Estimates, from a fitted model

# ML-estimated bulk modulus B [GPa]; ML-estimated atomic volume Ω [Å^3]
Be3Ga2Ge6O18 [P6/mcc]: 153, 12.22
LiTmO2: 108, 12.42
YCoAs2: 103, 18.06
NaLiO: 62, 11.00
IrAu2 [P6_3/mmc]: 226, 15.77
Al4SiSn4: 59, 23.9
Tm3SbO3: 100, 17.98
Ir0.72Ru0.28: 336, 13.94
Sn0.06Mg0.94S: 74, 18.02
AlSiCl: 31.6, 21.7
Ti3Si0.32Ge0.68C2: 177, 12.18
CoPt2H12O6F6: 32.1, 9.48
Rb4Si24: 82, 20.4
RbGaTe: 21.0, 35.6
H5PdIO8: 34.2, 10.13
WS2.59F0.41: 38.0, 20.2
Al4HgO8Pb [F-43m]: 96, 13.73
Ti0.96Hf0.04B1.97: 251, 8.65
Ba0.31Eu0.69: 10.9, 51.7
Cs2SbF6: 16.2, 20.6
LaY7S12: 77, 23.2
EuCrS2O: 106, 16.45
Zn3Bi2 [P-3m1]: 45.6, 25.6
GaSi2HO6: 65, 10.73